Surrogate-model predictions for materials that may not exist

[ML-r²SCAN+rVV10] amorphous Se-Sb (30 at.% Sb, balance Se) (remark: a learned potential made the glass): energy of formation from the elements = -0.11 eV atom⁻¹
[ML-DFT (r2SCAN)] Ni0.63Zr0.19Co0.18 glass (remark: a learned potential made the glass): energy of formation from the elements = -0.16 eV atom⁻¹
[ML-r²SCAN+rVV10] amorphous Hf0.76Mg0.13Al0.11O1.81 (remark: a learned potential made the glass): energy of formation from the elements = -3.61 eV atom⁻¹
[ML-r²SCAN+rVV10] amorphous aluminum silicon zirconium oxynitride (Al0.49Si0.43Zr0.08O0.719N0.691) (remark: a learned potential made the glass): energy of formation from the elements = -2.16 eV atom⁻¹
[ML-r²SCAN+rVV10] amorphous Se0.44Sb0.41As0.15 (remark: a learned potential made the glass): energy of formation from the elements = -0.09 eV atom⁻¹
[ML-r²SCAN+rVV10] amorphous Ta0.62Ti0.21Bi0.17O2.23 (remark: a learned potential made the glass): energy of formation from the elements = -2.88 eV atom⁻¹
[ML-r²SCAN+rVV10] amorphous Al44Ti31W25 oxide (remark: a learned potential made the glass): energy of formation from the elements = -2.90 eV atom⁻¹
[ML-r²SCAN+rVV10] amorphous Se0.81As0.11Sb0.08 (remark: a learned potential made the glass): energy of formation from the elements = 0.02 eV atom⁻¹
[ML-DFT (r2SCAN)] amorphous Zr44Ti43Ga13 (remark: a learned potential made the glass): energy of formation from the elements = -0.02 eV atom⁻¹
[ML-r²SCAN+rVV10] amorphous In48P23Zn16K13 oxide (remark: a learned potential made the glass): energy of formation from the elements = -2.08 eV atom⁻¹
[ML-DFT (r2SCAN)] Fe0.79Si0.12Ni0.09 glass (remark: a learned potential made the glass): energy of formation from the elements = 0.00 eV atom⁻¹
[ML-r²SCAN+rVV10] amorphous Nb0.67Sb0.19Se0.14 (remark: a learned potential made the glass): energy of formation from the elements = -0.27 eV atom⁻¹
[ML-r²SCAN+rVV10] amorphous Hf0.53Al0.24Ga0.23O1.77 (remark: a learned potential made the glass): energy of formation from the elements = -3.25 eV atom⁻¹
[ML-r²SCAN+rVV10] amorphous ZnSnInOx (Zn:Sn:In = 46:35:19) (remark: a learned potential made the glass): energy of formation from the elements = -1.69 eV atom⁻¹
[ML-r²SCAN+rVV10] amorphous Si0.61Se0.27As0.12 (remark: a learned potential made the glass): energy of formation from the elements = -0.05 eV atom⁻¹
[ML-r²SCAN+rVV10] amorphous silicon-carbon-hydrogen (32 at.% Si, 44 at.% C and 24 at.% H, 2.309 g/cc) (remark: a learned potential made the glass): energy of formation from the elements = 0.10 eV atom⁻¹